Estimates, from a fitted model

For each compound: ML-estimated Debye characteristic temperature [K]; ML-estimated modulus of elasticity [GPa]; ML-estimated volume per atom [Å³ per atom]; ML-estimated polycrystalline shear modulus [GPa]
DyCuO2 (P63/mmc): 315, 103, 15.45, 38.1
TiGe0.9Sn0.1Ru2: 484, 329, 13.86, 133
Mn0.8Cu3.2B3: 493, 221, 9.45, 87
SiPd4: 276, 156, 14.31, 55
Pd4PtSn4Zr2: 237, 113, 18.75, 40.6
Hf0.4Sc0.6: 261, 90, 23.6, 34.9
Sr3Mg3Sn6Pb2O22: 454, 187, 12.42, 74
Mo5SiIn2: 355, 235, 16.27, 89
Fe5SnAl4: 491, 212, 13.22, 83
LaNb4Si2Rh: 341, 185, 18.44, 69
Zn3Ga2Si6O18: 573, 156, 12.26, 57
Nb3Zr: 229, 75, 19.21, 28.6
ScNi3: 415, 182, 12.80, 66
LuAl1.94Br0.06: 370, 146, 19.55, 61
Ta2W2.33Si1.67: 387, 363, 15.23, 141
CeIr4Mg2Si4 (I-42m): 319, 189, 16.37, 72
W5PAl2: 358, 317, 14.50, 122
Ru4Rh2O: 442, 343, 13.05, 133
FeLiS2: 294, 41.2, 19.40, 15.6
LuTi13: 360, 116, 18.26, 44.9
K0.1Li0.9CaBi: 228, 56, 27.0, 24.8
In3Mo2Al18: 364, 123, 17.59, 46.7
PdAu2Sn: 151, 62, 17.20, 21.4
PrNi4Ge12: 325, 129, 16.67, 48.9